Neural-network predictions for possibly hypothetical materials (not simulated directly):

Formula & Functional & ρ_mass [g/cm³] \\
\hline
amorphous Sb44Ti30Ta26 oxynitride with 31% N & an ML model of a learned potential & 5.7 \\
Ga₇Ge₁₁As₄₇Sb₁₄S₂₁ glass (at.%) & an ML model of a learned potential & 4.6 \\